crystal; symmetry; functional; stiffness coefficient c11 [GPa]
UCo₂; Fd3̄m, cubic; ML-r2SCAN; 266
CaSiSe3; P21/c; ML-r2SCAN+rVV10; 56
BaAg₃; Pmmn, orthorhombic; ML-r2SCAN; 72
LaNbGa₃Ni₅; R3̄m, rhombohedral; ML-r2SCAN; 222
Sc6GeAs3S2; C2/m; ML-r2SCAN; 177
Sn9H10SO9Tb; P-1; ML-r2SCAN+rVV10; 47
Zn₃Sn; R3̄m, rhombohedral; ML-r2SCAN; 93
Mg₄Be₃Si₃O₁₂Te; P4̄3n, cubic; ML-r2SCAN; 177
V5PdAg4; P4/mmm; ML-r2SCAN; 208
Zn2AuO3; P2/m; ML-r2SCAN; 209
CsSrCl3; P63/mmc; ML-r2SCAN+U; 35
BeZnSiO4; C2; ML-r2SCAN; 238
AlNb₂C₂; Immm, orthorhombic; ML-r2SCAN; 434
MgCu₂Ge₂; I4/mmm, tetragonal; ML-r2SCAN; 122
ordered GaSb₀.₅As₀.₅; Pmc2₁, orthorhombic; ML-r2SCAN+rVV10; 123
La₂MnIr₄Si₃; P4̄m2, tetragonal; ML-r2SCAN; 241
Mn₃Si₄; C2/m, monoclinic; ML-r2SCAN; 254
Y₃Mg₃Ir₂Ga; P6̄2m, hexagonal; ML-r2SCAN; 117
ScCr₆Sn₆; Amm2, orthorhombic; ML-r2SCAN; 151
K2MgS2; Ibam; ML-r2SCAN+rVV10; 46
GeHfS₄; P3̄m1, trigonal; ML-r2SCAN+rVV10; 141
Hf₃CoPd₂; P3̄m1, trigonal; ML-r2SCAN; 222
Sc₄TaNb₂; I4/mcm, tetragonal; ML-r2SCAN; 129
GaSn₂TeAs; P4/nmm, tetragonal; ML-r2SCAN+rVV10; 83
Li2ScInO4; P-3m1; ML-r2SCAN; 254
CaRhSrSi2; I-4m2; ML-r2SCAN; 113
ScNb6Cr5; Cmmm; ML-r2SCAN; 224
La₂YAs₆P₃Rh₁₂; P6̄2m, hexagonal; ML-r2SCAN; 265
CaCoGeO₄; Fmmm, orthorhombic; ML-r2SCAN+U; 187
BaCa₃MgTi₂O₁₁; Imm2, orthorhombic; ML-r2SCAN; 204
Si4Zn2O; Fd-3m; ML-r2SCAN; 157
CaPdAs2; Cmcm; ML-r2SCAN+rVV10; 103